Properties predicted by machine learning for known or invented materials (not first-principles results)

1. LiPaUO₆ (C2/c): ML-r2SCAN meta-GGA electronic part of the relative permittivity at the r²SCAN level 4.86
2. Cs3Sc9Al3AgO20 (P41): ML-r2SCAN meta-GGA ε∞ 3.78
3. C₁₀F₈Cl₂MnN₂ (Pban): ML-r2SCAN+rVV10 and HSE06 ε∞ 2.55
4. MgHg₂Ca₂Te₅ (I-4m2): ML-r2SCAN and r2SCAN+rVV10 ε∞ 7.41
5. CsTm2Cu3Se5 (Cmcm): ML-HSE06 hybrid DFT ε∞ 6.87
6. Ba₂Ra₂Sb₂O (I4/mmm): ML-r2SCAN and r2SCAN+rVV10 ε∞ 8.1
7. Pr₂Se₂S (Cmcm): ML-HSE06 hybrid DFT ε∞ 7.22
8. Cd₄BePo₅ (I-4): ML-r2SCAN meta-GGA ε∞ 11.1
9. MgThF6 (Fm-3m): ML-HSE06 hybrid DFT ε∞ 1.93
10. Pb₄HfMn₃O₁₂ (I4mm): ML-HSE06 hybrid DFT ε∞ 6.46
11. HgB₄O₇ (Pmn2₁): ML-r2SCAN meta-GGA ε∞ 3.84
12. C₁₂H₁₆N₂O₄S (C2): ML-r2SCAN meta-GGA electronic part of the relative permittivity at the r²SCAN level 2.64
13. WTe₂ (P-6m2): ML-r2SCAN and r2SCAN+rVV10 ε∞ 13.4
14. RbLiCe₂Se₄ (Cmcm): ML-r2SCAN and r2SCAN+rVV10 ε∞ 5.18
15. Nb₂SeO₇ (Pmn2₁): ML-r2SCAN meta-GGA ε∞ 4.99
16. Mn₂Mo₃O₈ (P2₁/m): ML-r2SCAN0 ε∞ 5.67
17. Mg₃Fe₃(AsO₄)₄ (P1): ML-r2SCAN+U and HSE06 ε∞ 3.10
18. CsGaP (C2/m): ML-HSE06 hybrid DFT ε∞ 7.42
19. LaInTe2 (P63/mmc): ML-r2SCAN meta-GGA ε∞ 9.9
20. Na₂MgO₄ (Pmm2): ML-HSE06 hybrid DFT ε∞ 2.42
21. Mg2Sn2SbP3 (C2): ML-r2SCAN meta-GGA ε∞ 9.4
22. Pt3Fe4V6O24 (P-1): ML-r2SCAN+U and HSE06 ε∞ 5.53
23. Ag₂ZnGeS₄ (Pmn2₁): ML-r2SCANh ε∞ 5.81
24. InAlSnO₅ (P2/m): ML-r2SCAN meta-GGA ε∞ 3.56